Rough figures, taken from calculations and perturbed at random

## wurtzite AlN, complex of carbon on the nitrogen site and substitutional silicon on the aluminum sublattice
approximate HSE06 results
remark: C_N(+5) may not be converged
binding energy evaluated at the valence band's top: -1.02 eV

## low quartz (SiO2), 1NN complex of C substituting for O with an extra F atom between lattice sites
approximate HSE06 results
remark: C_O–F_i can rearrange into a lower defect; F_i can rearrange into a lower defect
charge-conserving binding energy for C_O(0) + F_i(-1) → C_O–F_i(-1): 0.83 eV

## monoclinic HfO2, substitutional S on the O sublattice next to a Ti_Hf substitution
approximate HSE06 results
fixed-charge binding energy (q = +2): 0.73 eV

## α-Al2O3 (R-3c), C_O substitutional defect as a nearest neighbour of Ge substituting for Al
approximate HSE06 results
complex binding energy, C_O(-2) + Ge_Al(+1) → C_O–Ge_Al(-1): 3.24 eV

## wurtzite GaN, Ga interstitial beside C substituting for N
approximate HSE06 results
pair binding energy (C_N(-1) + Ga_i(+3) → C_N–Ga_i(+2)): 2.22 eV